Output of a DFT surrogate for known or invented materials.

1. monoclinic Cu2SiCl3 in Cc: ML-r²SCAN static permittivity 6.20
2. V2InN in P63/mmc, (10-10) surface: an ML model of the study of adsorption in HSE06+D4 (starting from r2SCAN's structures) adsorption energy of CO by HSE06+D4 -1.48 eV
3. tetragonal gallium(III) arsenate (GaAsO4) in P-42_1m: ML-r²SCAN electronic permittivity by r2SCAN 4.23
4. orthorhombic Bi2GaTaO7 in Imma: ML-DD-RSH-CAM estimated band gap 3.63 eV
5. Mo3CrP8 in P4/mmm: ML-r²SCAN estimated band gap 0.00 eV
6. BiAlO4 in R-3m: ML-HSE estimated band gap 1.44 eV
7. titanium monoselenide/silicon(001): ML-r2SCAN with HSE06 band edges (remark: this method failed a lab check) electron barrier 0.50 eV
8. monolayer PbI2 on VS2: ML-r2SCAN+rVV10 with HSE06 band edges (remark: this method failed a lab check) electron barrier 1.37 eV
9. GaTi4Se8 in R3m: ML-r²SCAN energy of formation -1.22 eV/atom
10. orthorhombic Fr3RuH7 in Fmm2, hydrogen self-interstitial (H_i): ML-HSE (remark: further charges may be stable) transition level above valence band (+1/0) 2.27 eV
11. orthorhombic Na6Be8O11 in Fddd: ML-r²SCAN estimated band gap 4.32 eV
12. gold(111) [Fm-3m]/lead polonide (100) [Fm-3m] stack: ML-r2SCAN+rVV10 with HSE06 band edges (remark: this method failed a lab check) electron barrier -0.20 eV
13. amorphous Si0.51Ta0.29La0.2O2.045: an ML model of a learned potential density 4.65 g/cm³
14. trigonal La2CuTe2AuS2 in P-3m1: ML-r²SCAN static permittivity 17.8
15. hexagonal MgTa18V2C7N5 (10-12) surface in P6_3/mmc: ML-r²SCAN surface energy 2.89 J/m2
16. MgPtIn in F-43m, (110) surface: ML-r2SCAN+rVV10 work function 4.14 eV
17. (Al,Te)O_x-inserted amorphous SiO2/HfO2 (inserted cations: 75% Al, 25% Te): ML-r²SCAN (remark: a learned potential made the glass; this method failed a lab check; the HfO2 is largely crystalline) threshold shift -0.069 V
18. Ga0.5In0.5P–GaSb0.125As0.875 heterointerface, pseudomorphic on Ge(110): ML-HSE06+SOC (remark: this method failed a lab check) hole barrier from the first layer into the second -0.69 eV
19. Ta2NiSe4 in P-3m1: ML-r2SCAN+rVV10 (remark: without LO-TO splitting) top optical phonon 273 cm-1
20. monoclinic Si(SO4)2 in C2/c, neutral missing sulfur atom (VS), S-rich: ML-r2SCAN+rVV10 defect formation energy 7.38 eV
21. orthorhombic Al2Sn2O7 in Pmn2_1: ML-HSE estimated band gap 3.76 eV
22. tetragonal RbAl2AgAs4S10 in P4_2/m: ML-r2SCAN+rVV10 shear modulus 9.7 GPa
23. perovskite BaUS3: ML-r²SCAN energy of formation -2.11 eV/atom
24. hexagonal Y4GaC2As in P-6m2: ML-r²SCAN estimated band gap 0.00 eV
25. monoclinic Ga4Cl8 in C2/c: ML-r2SCAN+rVV10 bulk modulus 14.6 GPa
26. amorphous Sb14Si6Se65Te15: ML-r2SCAN+D3 (remark: a learned potential made the glass) estimated gap without tail states 1.20 eV
27. triclinic K3BeHF4 in P1: ML-r2SCAN+rVV10 hole mass 10.5 m_e
28. trigonal Bi2GaSnTe6 in P3m1: ML-r²SCAN estimated band gap 0.00 eV
29. AlCl3O12 in Cmc21: ML-r2SCANh static permittivity 4.61
30. amorphous As27Ge21Se43Si9: ML-r2SCAN+D3 (remark: a learned potential made the glass) formation energy -0.11 eV/atom
31. tetragonal zinc silicon diarsenide (ZnSiAs2) in I-42d, cobalt substituting for zinc (CoZn): ML-r2SCAN with HSE06 band edges (remark: further charges may be stable) transition level above valence band (0/-1) 1.10 eV
32. monoclinic TiSi8N12 in Pm: ML-r²SCAN electronic permittivity by r2SCAN 4.64